Calculated results with some random noise added

approximate HSE06 hybrid DFT run on alpha-quartz SiO2 (space group P3221), B on Si's site next to P on Si's site finished: transition level above valence band (+1/0) = 0.88 eV
approximate HSE06 hybrid DFT run on 4H-carborundum (space group P6₃mc), N(C)–Nᵢ complex (remark: N_i can rearrange into a lower defect) finished: binding energy (positive if they attract) (N_C(+1) + N_i(+1) → N_C–N_i(+2)) = -0.25 eV
approximate HSE06 hybrid DFT run on monoclinic hafnium(IV) oxide (space group P2₁/c), C(O)–Si(Hf) complex finished: transition level above valence band (+4/+3) = 2.05 eV
approximate HSE06 hybrid DFT run on CdTe (cadmium(II) telluride), Ga(Cd)–V(Cd) complex finished: binding energy (positive if they attract) (Ga_Cd(+1) + v_Cd(0) → Ga_Cd–v_Cd(+1)) = 0.49 eV
approximate HSE06 hybrid DFT run on GaN (gallium mononitride), Mg(Ga)–P(N) complex (remark: Mg_Ga–P_N can rearrange into a lower defect) finished: binding energy (positive if they attract) (between neutral defects) = 0.79 eV
approximate HSE06 hybrid DFT run on C (space group Fd-3m), vacancy of C next to a vacancy of C finished: transition level above valence band (+1/0) = 0.58 eV
approximate HSE06 hybrid DFT run on monoclinic zirconium(IV) oxide (space group P2₁/c), C(O)–V(O) complex (remark: C_O–v_O(+6) may not be converged) finished: transition level above valence band (+6/0) = 2.47 eV
approximate HSE06 hybrid DFT run on Si (elemental silicon), S(Si)–Oᵢ complex finished: binding energy (positive if they attract) (Fermi level at the conduction band's bottom) = 0.49 eV
approximate HSE06 hybrid DFT run on Ge (germanium), Cr hopping between interstitial positions, charge state +1, unpaired electrons: 5 finished: migration barrier (in all three dimensions) = 0.26 eV
approximate HSE06 hybrid DFT run on CuAu-I ordered In₀.₅Ga₀.₅As, S(As)–Hᵢ complex, ordered alloy finished: binding energy (positive if they attract) (S_As(+1) + H_i(+1) → S_As–H_i(+2)) = -0.23 eV
approximate HSE06 hybrid DFT run on GaAs (gallium monoarsenide), Mg(Ga)–Se(As) complex finished: binding energy (positive if they attract) (between neutral defects) = 2.25 eV
approximate HSE06 hybrid DFT run on beta-gallium sesquioxide (space group C2/m), Be(Ga)–Ti(Ga) complex finished: transition level above valence band (+1/0) = 0.97 eV